Estimated by a model fitted to DFT

{"compound": "Na₂O (111) with a Fe (110) overlayer", "method": "surrogate r2SCAN+rVV10", "remark": "this method failed a lab check: a work of adhesion's change between two substrates", "work of separation [J/m²]": 0.6}
{"compound": "hexagonal InN (112̄0) on top of hexagonal YCuO₂ (112̄0)", "method": "surrogate r2SCAN+rVV10", "work of separation [J/m²]": 1.5}
{"compound": "K-ended KMgF₃ (001) with a Cu (001) overlayer", "method": "surrogate r2SCAN+rVV10", "remark": "this method failed a lab check: a work of adhesion's change between two substrates", "work of separation [J/m²]": 0.3}
{"compound": "Im-3m K(110) on Fm-3m YH2(110)", "method": "surrogate r2SCAN+rVV10", "work of separation [J/m²]": 0.6}
{"compound": "cubic Pd₃Sn (100) on top of orthorhombic Pd₇Se₄ (010)", "method": "surrogate r2SCAN+rVV10", "work of separation [J/m²]": 2.5}
{"compound": "Fm-3m HoS(100) on P6/mmm NbB2(11-20)", "method": "surrogate r2SCAN+rVV10", "work of separation [J/m²]": 2}
{"compound": "P63/mmc Ti2AlN(0001) on R-3c LaAlO3(10-14)", "method": "surrogate r2SCAN+rVV10", "remark": "this method failed a lab check: work of separation", "work of separation [J/m²]": 2.2}
{"compound": "hexagonal WC (101̄0) on top of cubic CsPbBr₃ (100)", "method": "surrogate r2SCAN+rVV10", "remark": "this method failed a lab check: work of separation", "work of separation [J/m²]": 0.6}